Values estimated by a neural network for possibly hypothetical materials

When monoclinic HfLaSe₃ (space group C2/m, No. 12) is calculated with ML-r2SCAN+rVV10, the predicted bandgap is 0.0 eV.
When monolayer PtS2 on Ti2CCl2 is calculated with ML-r2SCAN+rVV10 with HSE06 band edges (remark: this method failed a lab check), the n-type SBH is 0.5 eV.